| compound | space group | case | theory | remark | result |
|---|---|---|---|---|---|
| amorphous Dy2Hf2O7 on a 1L WS2 substrate | - | - | ML-r2SCAN with hybrid band edges | a learned potential made the glass; this method failed a lab check; 4f levels left out | electron barrier 2.7 eV |
| Sn2Ga2O5 | Ima2 | vacancy-mediated Sn self-diffusion, ion charge: 2, path: the easiest | ML-r2SCAN on a learned potential's paths | - | migration barrier 1.2 eV |
| non-crystalline La0.61Si0.25Na0.14O1.48 | - | - | ML-r2SCAN+rVV10 | a learned potential made the glass | density 5.2 g/cm³ |
| ZnO(11-20) on a rhombohedral InSe(0001) substrate | - | - | ML-r2SCAN+rVV10 | this method failed a lab check | work of separation 0.4 J/m² |
| Zn0.5625Mg0.4375Te/CdSe0.6875Te0.3125 on MgTe(110) | - | - | ML-HSE06 with spin–orbit coupling | this method failed a lab check | electron barrier from the first layer into the second -1.2 eV |
| SeO2F2 | P21/c | - | ML-hybrid DFT (HSE06) | - | estimated band gap 5.4 eV |
| W2SbSe3 | P63/mmc | - | ML-r2SCAN+rVV10 | - | energy of formation -0.2 eV/atom |
| BaB | Cmcm | - | ML-r2SCAN, quasi-harmonic to first order | - | mean linear thermal expansion at 300 K by r2SCAN 17 10⁻⁶/K |
| SAg2 | Cm | - | ML-r2SCAN+rVV10, quasi-harmonic to first order | - | mean linear thermal expansion at 300 K by r2SCAN 17 10⁻⁶/K |
| Sr2PdSn6 | Cmce | - | ML-DFT (r2SCAN) | - | bulk modulus 51 GPa |
| NaSCN·2H2O | P-1 | (10-1) surface, from the bulk band edges | ML-DFT (r2SCAN) | - | ionization energy 6.1 eV |
| Mg2Au3Ga2 | P3m1 | - | ML-DFT (r2SCAN) | - | estimated band gap 0.0 eV |
| Re | P63/mmc | dilute Cu solute | ML-DFT (r2SCAN) | - | heat of solution from its element 0.7 eV |
| MgHfN2 | I41/amd | - | ML-DFT (r2SCAN) | - | static permittivity 42 |
| WHf2TaN4 | P63mc | - | ML-DFT (r2SCAN) | - | bulk modulus 311 GPa |
| CsKZnI4 | P21/m | - | ML-r2SCAN+rVV10 | - | static permittivity 7 |
| Rh(111)/corundum-structured In2O3(11−20) | - | - | ML-r2SCAN+rVV10 | this method failed a lab check | work of separation 1.9 J/m² |
| NaMgScTeO2 | Imm2 | (103) surface | ML-DFT (r2SCAN) | - | surface energy 0.6 J/m2 |
| Zn3MnSe4 | P2/c | - | ML-DFT (r2SCAN) | - | mean electron mass 0.19 m_e |
| SrTeO3 | R-3m | - | ML-r2SCAN+U | - | mean linear thermal expansion at 300 K 14 ppm/K |
| SnTiO4(1 1 2) | P41 | - | ML-DFT (r2SCAN) | - | ionization energy 7.7 eV |
| AlxGa1−xAs (x = 0.125)/Si0.34375Ge0.5625Sn0.09375 heterostructure grown on GaAs(001) | - | - | ML-HSE06 with spin–orbit coupling | this method failed a lab check | electron barrier from the first layer into the second -0.1 eV |
| CsTlCd2Te4 | I-42m | - | ML-DD-r2SCANH with spin-orbit coupling | - | estimated band gap 1.2 eV |
| Mg2Cd2OS3 | C2 | temperature: 300 | ML-DFT (r2SCAN) | - | mean lattice thermal conductivity with one isotope of each element at 300 K by the Boltzmann equation in r2SCAN 7 W/(m K) |
| ordered Mg0.5Zn0.5Bi(2 0 1) | P4/nmm | - | ML-DFT (r2SCAN) | - | adsorption energy of N by r2SCAN 0.8 eV |
| La4Cu5As8 | Amm2 | - | ML-DFT (r2SCAN) | - | estimated band gap 0.0 eV |
| BaMg2Sb2(0001) on top of TeO3(0001) | - | - | ML-r2SCAN+rVV10 with HSE06 band edges | - | valence offset (film less substrate) 2.9 eV |
| Ir(001)/Hf-ended SrHfO3(101) | - | - | ML-r2SCAN+rVV10 with HSE06 band edges | - | electron barrier 3.1 eV |
| non-crystalline Ta0.74P0.17La0.09O2.41 | - | - | ML-DFT (r2SCAN) | a learned potential made the glass | static dielectric constant 16 |
| Ir4AlSi3 | R3 | (10-11) surface | an ML model of the study of adsorption in HSE06 (starting from r2SCAN's structures) | - | adsorption energy of H by HSE06 -0.5 eV |
| Ba2WO5(1 1 0) | C2/m | - | ML-r2SCAN+rVV10 | - | surface energy 0.6 J/m2 |
| Mg2SiSe4 | Pnma | vanadium substitutional on Mg, at the allowed chemical potentials that minimize its formation energy | ML-r2SCAN with HSE06 band edges | further charges may be stable | formation energy with Fermi level in mid gap 0.5 eV |